* HgSe [F-43m], (100) surface: ML-RPBE adsorption energy of H by RPBE 0.82 eV
* CdCsTe2 [No. 14], (1 0 2)-oriented surface: ML-RPBE adsorption energy of OH by RPBE 0.77 eV
* PtRu2 [No. 194], (0001)-oriented surface: ML-RPBE adsorption energy of N by RPBE 0.55 eV
* Pt3S2 [No. 155], (10-11)-oriented surface: ML-RPBE adsorption energy of N by RPBE 1.57 eV
* Pt6SnTi [No. 123], (1 1 1)-oriented surface: ML-RPBE adsorption energy of H by RPBE -0.48 eV
* Al5P3Te3 [No. 25], (0 1 0)-oriented surface: ML-RPBE adsorption energy of H by RPBE 0.01 eV
* AuFe3N3 [No. 62], (1 1 1)-oriented surface: ML-RPBE adsorption energy of OH by RPBE -0.08 eV
* La8CoRh2Au [P2/m], (100) surface: an ML model of the study of adsorption in HSE06+D4 (starting from r2SCAN's structures) adsorption energy of H by HSE06+D4 -0.95 eV
* C2CaMn [No. 62], (1 0 1)-oriented surface: ML-BEEF-vdW, on RPBE's structures adsorption energy of OOH by BEEF-vdW 1.67 eV
* Nb8O11Sr2 [No. 139], (1 0 3)-oriented surface: ML-r²SCAN adsorption energy of F by r2SCAN -2.72 eV
* Hf2LiN [No. 71], (1 0 3)-oriented surface: ML-RPBE adsorption energy of CO by RPBE -2.97 eV
* HoMgSn2 [No. 123], (1 0 0)-oriented surface: an ML model of the study of adsorption in HSE06 (starting from r2SCAN's structures) adsorption energy of F by HSE06 -2.26 eV